Estimated by a model fitted to DFT

Cu3Au(111)/CeO2(111) was studied in ML-estimated r2SCAN+rVV10 (remark: this method failed a lab check: a work of adhesion's change between two substrates), where its separation work equals 1.05 J/m^2.
orthorhombic CuTe(001) on orthorhombic Pd7Se4(110) was studied in ML-estimated r2SCAN+rVV10, where its ideal work of separation (W_sep) equals 1.03 J/m^2.